Estimates from a network trained on simulations for known or invented materials:

Formula; Symmetry; Method; Remark; Highest Γ-point phonon frequency [cm⁻¹]
orthorhombic Ba3MnSb2O9; Fdd2; ML-r2SCAN+U; without LO-TO splitting; 735
tetragonal KTa(BO3)2; P4/mmm; ML-DFT-r2SCAN; without LO-TO splitting; 1408
monoclinic MgMnO(AsO4); Cc; ML-r2SCAN+U; without LO-TO splitting; 887
orthorhombic LaYZr2O6; Pmc2_1; ML-r2SCAN+U; without LO-TO splitting; 646
rhombohedral Cs4CdNi3I12; R-3m; ML-r2SCAN+U; without LO-TO splitting; 188
K4Ti3Se7S; Pmm2; ML-DFT-r2SCAN; without LO-TO splitting; 393
Cs2PdF5; P3; ML-r2SCAN+U; without LO-TO splitting; 553
SbBSeS3; P21/c; ML-DFT-r2SCAN; without LO-TO splitting; 853